Estimates for ideal, clean interfaces

Crystal & Theory & Remark & Work of separation [J/m²] \\
\hline
rhenium (0001) on a Si-terminated A15-structured trivanadium silicide (111) substrate & estimated r²SCAN+rVV10 & this method has passed no lab check, and failed one on pairs that react & 4.91 \\
aluminum (111) [Fm-3m] covered by NbRh3 (111) [Pm-3m] & estimated r²SCAN+rVV10 & - & 5.04 \\
tantalum phosphide (101) [I4_1md] covered by holmium arsenide (100) [Fm-3m] & estimated r²SCAN+rVV10 & - & 1.77 \\
praseodymium aluminate (01-12) [R-3c] covered by TiIr3 (110) [Pm-3m] & estimated r²SCAN+rVV10 & this method failed a lab check: work of separation & 2.16 \\
Fm-3m Co(110) on I-42d CuAlSe2(101) & estimated r²SCAN+rVV10 & this method failed a lab check: work of separation & 1.75 \\
calcium hydride (011) [Pnma] covered by barium stannate (100) [Pm-3m] & estimated r²SCAN+rVV10 & - & 1.49 \\
cobalt (111) [Fm-3m] covered by ThRh3 (100) [Pm-3m] & estimated r²SCAN+rVV10 & - & 4.15 \\
tantalum nitride (10-10) [P-62m] covered by TiGa3 (101) [I4/mmm] & estimated r²SCAN+rVV10 & - & 3.48 \\
P4/mmm CuAu(101) on P6/mmm MgB2(10-11) & estimated r²SCAN+rVV10 & - & 2.38 \\
CaTi2O4 (010) [Cmcm] covered by niobium diselenide (0001) [P6_3/mmc] & estimated r²SCAN+rVV10 & - & 1.32 \\
ruthenium aluminide (110) on an andalusite-structured Al2SiO5 (001) substrate & estimated r²SCAN+rVV10 & this method failed a lab check: a work of adhesion's change between two substrates & 1.19 \\
uranium trioxide (110) [Pm-3m] covered by palladium diarsenide (110) [Pa-3] & estimated r²SCAN+rVV10 & this method failed a lab check: work of separation & 1 \\